NdTe(100)/rhombohedral BaTiO3(11-20) interface by ML-r²SCAN+rVV10 (remark: this method failed a lab check) => work of separation 1.22 J/m²